Formula & Space group & System & Method & Remark & Result \\
\hline
amorphous Si58Nb24Ba18 oxide & - & - & ML-r²SCAN+rVV10 & a learned potential made the glass & tensile modulus 56 GPa \\
Cd$_{0.125}$Mg$_{0.875}$S$_{0.9375}$Se$_{0.0625}$/AlSb heterostructure on ZnS$_{0.3125}$Te$_{0.6875}$(001) & - & - & ML-HSE06 + SOC & this method failed a lab check & electron barrier from Cd$_{0.125}$Mg$_{0.875}$S$_{0.9375}$Se$_{0.0625}$ into AlSb 0.1 eV \\
GaSb/Mg$_{0.9375}$Cd$_{0.0625}$Se heterostructure on InAs$_{0.625}$P$_{0.375}$(001) & - & - & ML-HSE06 + SOC & this method failed a lab check & hole barrier from GaSb into Cd$_{0.0625}$Mg$_{0.9375}$Se 2.4 eV \\
MgSe & F-43m & - & ML-DFT-r2SCAN & - & orientation-averaged linear expansion coefficient α(300 K) 6 10⁻⁶/K \\
In$_{0.375}$Ga$_{0.625}$As$_{0.4375}$Sb$_{0.5625}$/In$_{0.125}$Al$_{0.5625}$Ga$_{0.3125}$As$_{0.5}$P$_{0.5}$ heterostructure on InP(001) & - & - & ML-HSE06 + SOC & this method failed a lab check & hole barrier from In$_{0.375}$Ga$_{0.625}$As$_{0.4375}$Sb$_{0.5625}$ into In$_{0.125}$Al$_{0.5625}$Ga$_{0.3125}$As$_{0.5}$P$_{0.5}$ 0.9 eV \\
AlCd/amorphous Al$_{2}$O$_{3}$ stack, interfacial oxygen 7 nm⁻² & - & - & ML-DFT-r2SCAN & a learned potential made the glass & unrelaxed W$_{sep}$ 3.4 J/m² \\
LiBO2 & Cm & - & ML-r²SCAN and r²SCAN+rVV10 & - & ε$_{∞}$ 2.7 \\
BaLu2O4 & Pnma & Fe on Lu's site, in the growth that favours it most & ML-r²SCAN with HSE06 band edges & further charges may be stable & defect formation energy at mid-gap 1.1 eV \\
Ge & Cmce & dilute Rh solute & ML-r²SCAN+rVV10 & - & solution energy referenced to the solute's elemental chemical potential -0.1 eV \\
glassy Sn$_{0.8}$La$_{0.2}$O$_{1.9}$ & - & - & ML-r²SCAN+rVV10 & a learned potential made the glass & formation energy E$_{f}$ -2.1 eV/atom \\
MgZrO$_{3}$ (magnesium zirconium trioxide) & R$\bar{3}$, rhombohedral & T = 300 K & ML-r²SCAN+U & - & κ$_{L}$ (isotopically pure) 9 W/m·K \\
Y3Mn3Al3S8O4 & P4bm & - & ML-DFT-r2SCAN & without LO-TO splitting & ω$_{max}$(Γ) 707 cm⁻¹ \\